A fitted model's guesses for real and hypothetical materials (not calculations)

[ML-r²SCAN] Ag/GaN(000-1) Schottky contact: specific interface energy γ_i = 1.67 J m-2
[ML-r²SCAN] VSb2/InAlP2(001) Schottky contact: specific interface energy γ_i = 0.75 J m-2
[ML-r²SCAN] Ta5Si3/AlP(001) Schottky contact: specific interface energy γ_i = 1.54 J m-2
[ML-r²SCAN] MoPt2Si3 on ZnTe(001): specific interface energy γ_i = 0.96 J m-2
[ML-r²SCAN] AuCu3/AlGaSb2(110) Schottky contact: specific interface energy γ_i = 0.63 J m-2
[ML-r²SCAN] TiPdGe/CdZnTe2(001) Schottky contact: specific interface energy γ_i = 0.81 J m-2
[ML-r²SCAN] PdZn/GaAs(100) Schottky contact: specific interface energy γ_i = 1.03 J m-2
[ML-r²SCAN] ScPd/AlGaAs2(110) Schottky contact: specific interface energy γ_i = 0.10 J m-2